amorphous Si15Se47Te38
functional: ML-r2SCAN+rVV10
remark: a learned potential made the glass
tensile modulus: 15 GPa

As₁₅Ta₇₈Sb₇ metallic glass
functional: ML-r2SCAN+rVV10
remark: a learned potential made the glass
tensile modulus: 145 GPa

amorphous Al21Si12In11S56
functional: ML-r2SCAN+rVV10
remark: a learned potential made the glass
tensile modulus: 39 GPa

amorphous 64.5Nb₂O₅-22.4Ga₂O₃-13.1TiO₂ (mol%)
functional: ML-r2SCAN+rVV10
remark: a learned potential made the glass
tensile modulus: 72 GPa

a-Sb₇Te₅₂Se₄₁
functional: ML-r2SCAN+rVV10
remark: a learned potential made the glass
tensile modulus: 18 GPa

amorphous 78.6Ga₂O₃-21.4SiO₂ (mol%)
functional: ML-r2SCAN+rVV10
remark: a learned potential made the glass
tensile modulus: 107 GPa

amorphous 35.1La₂O₃-55.4SiO₂-9.5ZnO (mol%)
functional: ML-r2SCAN+rVV10
remark: a learned potential made the glass
tensile modulus: 78 GPa

amorphous Fe71B8Co12W9
functional: ML-r2SCAN
remark: a learned potential made the glass; the modulus is about 15% above a fully relaxed glass's
tensile modulus: 162 GPa

amorphous 77Al₂O₃-23GeO₂ (mol%)
functional: ML-r2SCAN+rVV10
remark: a learned potential made the glass
tensile modulus: 155 GPa

amorphous Ca60Zr40 oxide
functional: ML-r2SCAN+rVV10
remark: a learned potential made the glass
tensile modulus: 92 GPa

amorphous C28N31Si24H17 at 2.897 g/cm³
functional: ML-r2SCAN+rVV10
remark: a learned potential made the glass
tensile modulus: 270 GPa

a-Si₆₁H₃₀O₉ (1.896 g/cm3)
functional: ML-r2SCAN+rVV10
remark: a learned potential made the glass
tensile modulus: 55 GPa